Surrogate-model predictions (not calculations):

Ta in Im-3m, dilute In solute
functional: ML-r2SCAN
solution energy relative to the elemental solute: 0.1 eV

Sb in R-3m, dilute La solute
functional: ML-r2SCAN+rVV10
solution energy relative to the elemental solute: -1.3 eV

hexagonal ruthenium in P6$_3$/mmc, dilute W solute
functional: ML-r2SCAN
solution energy relative to the elemental solute: -0.2 eV

Ag in P63/mmc, dilute As solute
functional: ML-r2SCAN
solution energy relative to the elemental solute: 0.3 eV